Approximate values from a learned model for known or invented materials (not simulated directly)

1. Nb₄Ca₃BaCs₄Se₁₆ in #2: ML-r²SCAN+rVV10 m_h* 3.10 m_e
2. amorphous Ga₃₂Al₁₄Te₅₄: ML-r²SCAN+D3 (remark: a learned potential made the glass) per-atom formation energy -0.36 eV per atom
3. GaLiTeS in #33: ML-r²SCAN+rVV10 (remark: without LO-TO splitting) top zone-centre optical mode 389 cm⁻¹
4. VPt on ZnS(001): ML-r2SCAN meta-GGA interfacial energy γ 1.15 J/m2
5. Sn₃Ba₄O₁₀ in #139, Sr_Ba defect: ML-HSE06 hybrid DFT (remark: further charges may be stable) ε(+/0) − E_v 0.39 eV
6. CrMnAsF in P42/nmc: ML-r²SCAN+rVV10 modulus of rigidity (G) 26.5 GPa
7. SrY₄Mn₃Si₃Ni in #186, (101̄2)-oriented surface: ML-r2SCAN meta-GGA surface energy per unit area 1.23 J/m2
8. amorphous 65.2WO₃-12.4B₂O₃-22.5ZnO (mol%): ML-r²SCAN+rVV10 (remark: a learned potential made the glass) energy of formation ΔE_f -2.22 eV per atom